Properties predicted by machine learning for possibly hypothetical materials (not calculations).

Calculations on tetragonal Bi2O2Se(103)/tetragonal ZrSiO4(100) with ML-r2SCAN+rVV10 with HSE06 band edges yield a VBM of Bi2O2Se relative to ZrSiO4 of 2.6 eV.
Calculations on F-43m CuI(110) on Pbca ZnAs(100) with ML-r2SCAN+rVV10 with HSE06 band edges yield a VBM of CuI relative to ZnAs of -0.3 eV.
With ML-r2SCAN+rVV10 with HSE06 band edges, we obtain for cubic SrF2(111)/hexagonal MnTe(10-10) a VBM of SrF2 relative to MnTe of -4.6 eV.
With ML-r2SCAN+rVV10 with HSE06 band edges, we obtain for tetragonal TmOI(001)/rhombohedral RbYS2(11-20) (remark: 4f levels left out) a VBM of TmOI relative to RbYS2 of -1.4 eV.
With ML-r2SCAN+rVV10 with HSE06 band edges, we obtain for Fm-3m KF(100) on P-4m2 Ga2AsP(100) [zincblende (110)] a VBM of KF relative to Ga2AsP of -4.5 eV.
With ML-r2SCAN+rVV10 with HSE06 band edges, we obtain for R-3m RbLuSe2(10-14) on R-3m RbHoSe2(10-14) (remark: 4f levels left out) a VBM of RbLuSe2 relative to RbHoSe2 of 0.1 eV.
With ML-r2SCAN+rVV10 with HSE06 band edges, we obtain for monoclinic V2O5(001)/hexagonal MoSe2(0001) a VBM of V2O5 relative to MoSe2 of -2.4 eV.
Calculations on cubic Na2Se(111)/trigonal MgAl2C2(10-11) with ML-r2SCAN+rVV10 with HSE06 band edges yield a VBM of Na2Se relative to MgAl2C2 of -1.8 eV.
With ML-r2SCAN+rVV10 with HSE06 band edges, we obtain for cubic Na2S(110)/cubic BaSnO3(110), coincidence cell 3 a VBM of Na2S relative to BaSnO3 of 1.3 eV.
With ML-r2SCAN+rVV10 with HSE06 band edges, we obtain for orthorhombic Na3AgO2(110)/cubic SrTe(100) a VBM of Na3AgO2 relative to SrTe of -0.3 eV.
With ML-r2SCAN+rVV10 with HSE06 band edges, we obtain for monoclinic HfSe3(10-1)/hexagonal Al5C3N(0001) a VBM of HfSe3 relative to Al5C3N of 0.4 eV.
With ML-r2SCAN+rVV10 with HSE06 band edges, we obtain for I41/amd YPO4(100) on Pmc21 AlGaN2(010) [wurtzite (10-10)], fit 2 a VBM of YPO4 relative to AlGaN2 of -2.1 eV.
Calculations on trigonal BeF2(10-10)/orthorhombic SiS2(110) with ML-r2SCAN+rVV10 with HSE06 band edges yield a VBM of BeF2 relative to SiS2 of -4.9 eV.
Calculations on Ama2 Sr2SnS4(100) on Fm-3m CaSe(100) with ML-r2SCAN+rVV10 with HSE06 band edges yield a VBM of Sr2SnS4 relative to CaSe of -1.1 eV.
With ML-r2SCAN+rVV10 with HSE06 band edges, we obtain for monoclinic ScTaO4(010)/rhombohedral Ga2O3(10-11) a VBM of ScTaO4 relative to Ga2O3 of 0.2 eV.
Calculations on I41/a SrZnF4(001) on Fm-3m CaO(100) with ML-r2SCAN+rVV10 with HSE06 band edges yield a VBM of SrZnF4 relative to CaO of -3.6 eV.
Calculations on cubic CdO(100)/cubic NaI(100) with ML-r2SCAN+rVV10 with HSE06 band edges yield a VBM of CdO relative to NaI of 0.2 eV.
Calculations on monoclinic HfSe3(001)/trigonal GeO2(01-11), coincidence cell 4 with ML-r2SCAN+rVV10 with HSE06 band edges yield a VBM of HfSe3 relative to GeO2 of 3.2 eV.
Calculations on cubic La2Hf2O7(110)/cubic Rb2SnCl6(110) with ML-r2SCAN+rVV10 with HSE06 band edges yield a VBM of La2Hf2O7 relative to Rb2SnCl6 of 1.7 eV.
Calculations on orthorhombic InI(010)/orthorhombic SnS(100) with ML-r2SCAN+rVV10 with HSE06 band edges yield a VBM of InI relative to SnS of 0.1 eV.
Calculations on trigonal Pr2O2Se(01-11)/cubic CsPbCl3(100) with ML-r2SCAN+rVV10 with HSE06 band edges (remark: 4f levels left out) yield a VBM of Pr2O2Se relative to CsPbCl3 of -0.1 eV.
With ML-r2SCAN+rVV10 with HSE06 band edges, we obtain for cubic PbS(111)/cubic CdSe(110) a VBM of PbS relative to CdSe of 1.2 eV.
With ML-r2SCAN+rVV10 with HSE06 band edges, we obtain for cubic K2S(111)/tetragonal K2HgO2(001) a VBM of K2S relative to K2HgO2 of 0.8 eV.
With ML-r2SCAN+rVV10 with HSE06 band edges, we obtain for hexagonal GaN(10-10)/monoclinic CaTiSiO5(100) a VBM of GaN relative to CaTiSiO5 of 2.3 eV.
With ML-r2SCAN+rVV10 with HSE06 band edges, we obtain for tetragonal Ba2PbO4(110)/tetragonal SnO2(100) a VBM of Ba2PbO4 relative to SnO2 of 1.0 eV.
With ML-r2SCAN+rVV10 with HSE06 band edges, we obtain for I-4 ZnIn2Te4(100) on P42/mnm ZnF2(110), fit 2 a VBM of ZnIn2Te4 relative to ZnF2 of 4.2 eV.
With ML-r2SCAN+rVV10 with HSE06 band edges, we obtain for monoclinic ZrS3(001)/rhombohedral KPrO2(10-14) (remark: 4f levels left out) a VBM of ZrS3 relative to KPrO2 of -0.9 eV.
With ML-r2SCAN+rVV10 with HSE06 band edges, we obtain for cubic NaBr(100)/tetragonal Cu2ZnSiTe4(001) a VBM of NaBr relative to Cu2ZnSiTe4 of -2.9 eV.
Calculations on tetragonal Ba2PbO4(001)/hexagonal LaSeF(0001) with ML-r2SCAN+rVV10 with HSE06 band edges yield a VBM of Ba2PbO4 relative to LaSeF of -1.4 eV.
Calculations on P-43m Cu3TaSe4(110) on R-3m B(10-11) with ML-r2SCAN+rVV10 with HSE06 band edges yield a VBM of Cu3TaSe4 relative to B of -1.0 eV.
Calculations on tetragonal BaHCl(101)/cubic Ca4Al6O13(100) with ML-r2SCAN+rVV10 with HSE06 band edges yield a VBM of BaHCl relative to Ca4Al6O13 of 1.1 eV.
Calculations on hexagonal GaN(0001)A/cubic PbS(111), coincidence cell 2 with ML-r2SCAN+rVV10 with HSE06 band edges yield a VBM of GaN relative to PbS of -2.1 eV.